{"formula": "ThCeO₄", "sg": "Pmmn", "xc": "ML-r²SCAN+U", "static relative permittivity": 29.3}
{"formula": "Fe3ON3", "sg": "I-4", "case": "(001) surface", "xc": "ML-RPBE", "ΔE_ads(CO) at the RPBE level [eV]": -0.69}
{"formula": "amorphous S₀.₅₉Se₀.₄₁", "xc": "ML-r²SCAN with HSE06's shift", "remark": "a learned potential made the glass; this method failed a lab check", "predicted optical band gap Eg from the Tauc plot [eV]": 1.95}
{"formula": "Sn₉CrSb₅Te₁₂Se₈", "sg": "Pm", "xc": "ML-r2SCAN", "rigidity modulus [GPa]": 15.6}
{"formula": "amorphous Zn36Si28Sn25Ga11 oxide", "xc": "ML-r2SCAN", "remark": "a learned potential made the glass", "static relative permittivity εr": 10.3}
{"formula": "amorphous As₀.₄₇S₀.₄₅Ga₀.₀₈", "xc": "ML-r²SCAN+rVV10", "remark": "a learned potential made the glass", "Young modulus [GPa]": 22.5}
{"formula": "TiSc₅C₄", "sg": "C2/m", "case": "neutral carbon vacancy, C-rich", "xc": "ML-r2SCAN", "defect formation energy [eV]": 1.43}
{"formula": "In₂GaP₃", "sg": "Cmc2₁", "case": "(0 1 0)-oriented surface", "xc": "ML-r2SCAN", "surface energy γ [J/m2]": 0.70}